Surrogate-model predictions

{"compound": "Ag (110) (Fm-3m)/HfRu (110) (Pm-3m) junction", "method": "estimated r2SCAN+rVV10", "work of separation [J/m²]": 2.95}
{"compound": "Ti5Al2C3 (0001) (R-3m)/AlGaN2 (110) (Pmc21) [wurtzite (10-10)] junction", "method": "estimated r2SCAN+rVV10", "remark": "this method failed a lab check: work of separation", "work of separation [J/m²]": 3.86}
{"compound": "Pr2O2S (0001) (P-3m1)/Al5C3N (0001) (P63/mmc) junction", "method": "estimated r2SCAN+rVV10", "work of separation [J/m²]": 0.78}
{"compound": "TaS2 (0001) (P63/mmc)/MgAg (100) (Pm-3m) junction", "method": "estimated r2SCAN+rVV10", "work of separation [J/m²]": 2.06}
{"compound": "TaAs (001) (I41md)/NiMnSb (110) (F-43m) junction", "method": "estimated r2SCAN+rVV10", "work of separation [J/m²]": 3.3}
{"compound": "Pb (100) (Fm-3m)/Ti3Se4 (11-20) (P63/m) junction", "method": "estimated r2SCAN+rVV10", "work of separation [J/m²]": 0.5}
{"compound": "Fm-3m ZrB12(100) on Pnnm NiSb2(010)", "method": "estimated r2SCAN+rVV10", "work of separation [J/m²]": 1.44}
{"compound": "Cr2AlC (0001) (P63/mmc)/SiO2 (101) (I-42d) junction", "method": "estimated r2SCAN+rVV10", "remark": "this method failed a lab check: work of separation", "work of separation [J/m²]": 2.66}
{"compound": "CuAl2 (101) (I4/mcm)/PtGe (001) (Pnma) junction", "method": "estimated r2SCAN+rVV10", "work of separation [J/m²]": 2.43}
{"compound": "Ag (110) (Fm-3m)/TiSi2 (010) (Fddd) junction", "method": "estimated r2SCAN+rVV10", "work of separation [J/m²]": 1.93}
{"compound": "PtGe2 (110) (Pnnm)/CoGa (110) (Pm-3m) junction", "method": "estimated r2SCAN+rVV10", "work of separation [J/m²]": 1.98}
{"compound": "LaGa2 (0001) (P6/mmm)/Na2Te (111) (Fm-3m) junction", "method": "estimated r2SCAN+rVV10", "remark": "this method failed a lab check: work of separation", "work of separation [J/m²]": 0.6}
{"compound": "Fm-3m InTe(110) on Fdd2 Ba3P4(100)", "method": "estimated r2SCAN+rVV10", "remark": "this method failed a lab check: work of separation", "work of separation [J/m²]": 0.95}
{"compound": "Cr3C2 (001) (Pnma)/PbS (100) (Fm-3m) junction", "method": "estimated r2SCAN+rVV10", "remark": "this method failed a lab check: work of separation", "work of separation [J/m²]": 2.36}
{"compound": "YZn (100) (Pm-3m)/KI (100) (Fm-3m) junction", "method": "estimated r2SCAN+rVV10", "remark": "this method failed a lab check: work of separation", "work of separation [J/m²]": 0.37}
{"compound": "Ca(001) on Ni2B(101) (CuAl2 structure)", "method": "estimated r2SCAN+rVV10", "remark": "this method has passed no lab check, and failed one on pairs that react", "work of separation [J/m²]": 2.81}
{"compound": "PdGa (110) (P213)/Ag2GeO3 (001) (P212121) junction", "method": "estimated r2SCAN+rVV10", "remark": "this method failed a lab check: work of separation", "work of separation [J/m²]": 2.25}
{"compound": "ZrRh3 (100) (Pm-3m)/Ta2B (001) (I4/mcm) junction", "method": "estimated r2SCAN+rVV10", "work of separation [J/m²]": 6.19}
{"compound": "Ca3SiO (100) (Pnma)/ScPdSb (110) (F-43m) junction", "method": "estimated r2SCAN+rVV10", "work of separation [J/m²]": 1.6}
{"compound": "BaI2 (001) (Pnma)/CaI2 (0001) (P-3m1) junction", "method": "estimated r2SCAN+rVV10", "work of separation [J/m²]": 0.15}
{"compound": "ZrRh3 (100) (Pm-3m)/TiSb2 (101) (I4/mcm) junction", "method": "estimated r2SCAN+rVV10", "work of separation [J/m²]": 3.89}
{"compound": "V3B2 (100) (P4/mbm)/MoO2 (10-1) (P21/c) junction", "method": "estimated r2SCAN+rVV10", "work of separation [J/m²]": 3.27}
{"compound": "Ni (111) (Fm-3m)/RuGa2 (001) (Fddd) junction", "method": "estimated r2SCAN+rVV10", "remark": "this method failed a lab check: work of separation", "work of separation [J/m²]": 3.96}
{"compound": "Pm-3m TbZn(100) on R-3c Ni3C(11-23)", "method": "estimated r2SCAN+rVV10", "work of separation [J/m²]": 4.3}
{"compound": "Pm-3m Ti3AlN(100) on F-43m InSb(100)", "method": "estimated r2SCAN+rVV10", "remark": "this method failed a lab check: work of separation", "work of separation [J/m²]": 1.75}
{"compound": "CuAl2 (101) (I4/mcm)/LuPd (100) (Pm-3m) junction", "method": "estimated r2SCAN+rVV10", "work of separation [J/m²]": 3.1}
{"compound": "Pmmn CuTe(001) on Fm-3m YSe(100)", "method": "estimated r2SCAN+rVV10", "work of separation [J/m²]": 1.06}
{"compound": "Pm-3m TbHg(111) on C2/m TaAs2(10-1)", "method": "estimated r2SCAN+rVV10", "work of separation [J/m²]": 2.54}
{"compound": "Co2MnGa (110) (Fm-3m)/Sc4C3 (110) (I-43d) junction", "method": "estimated r2SCAN+rVV10", "remark": "this method failed a lab check: work of separation", "work of separation [J/m²]": 2.94}
{"compound": "ScPt (110) (Pm-3m)/YScO3 (001) (Pnma) junction", "method": "estimated r2SCAN+rVV10", "remark": "this method failed a lab check: work of separation", "work of separation [J/m²]": 2.26}
{"compound": "ThRh3 (100) (Pm-3m)/CuAl2 (110) (I4/mcm) junction", "method": "estimated r2SCAN+rVV10", "work of separation [J/m²]": 5.9}
{"compound": "Pm-3m Cu3Au(111) on I4/mmm WSi2(001)", "method": "estimated r2SCAN+rVV10", "work of separation [J/m²]": 3.06}